These calculated values have been blurred a little, so none is exact

[approximate HSE06] quartz-type GeO2, In atom at an interstitial site with charge +3: hopping barrier for long-range diffusion (along [0 0 1]) = 0.33 eV
[approximate r2SCAN] ZrN (Fm-3m), Ag_Zr–V_Zr pair, rock-salt: migration barrier (in all three dimensions) = 2.44 eV
[approximate r2SCAN] InGaZnO4, Ag(i)^+2, ordered crystalline, unpaired electrons: 1 (remark: In r2SCAN a form with the displaced host atom further from the guest, or the host further rearranged, lies up to 0.2 eV below the lowest compact form): hopping barrier for long-range diffusion (along [0 1 0]) = 0.96 eV
[approximate r2SCAN] Co (P63/mmc), Ti_Co–V_Co pair, hcp: hopping barrier for long-range diffusion (in all three dimensions) = 1.33 eV
[approximate r2SCAN] Y2O3, -3 state of La_Y–V_Y pair, bixbyite: kinetic barrier to long-range diffusion (in all three dimensions) = 2.84 eV
[approximate r2SCAN] Ir (Fm-3m), Au_Ir with a neighbouring V_Ir, fcc: rate-limiting migration barrier (in all three dimensions) = 2.8 eV
[approximate r2SCAN] fcc Ag, substitutional Co on the Ag sublattice diffusing with a Ag vacancy: energy barrier for diffusion (excluding formation) (in all three dimensions) = 0.69 eV
[approximate r2SCAN] orthorhombic NiSi, Sn_Ni–V_Ni pair: activation energy for migration (along [0 1 0]) = 1.87 eV
[approximate r2SCAN] GaP (F-43m), Be_Ga-V_Ga pair [-4], zinc-blende (remark: The guest and the vacancy have formal charges of one sign, so they may repel, and be kept together only by the definition): hopping barrier for long-range diffusion (in all three dimensions) = 2.42 eV
[approximate r2SCAN] ZnSe (F-43m), Al in interstitial configuration, q = +1, zinc-blende: long-range migration barrier (in all three dimensions) = 1.25 eV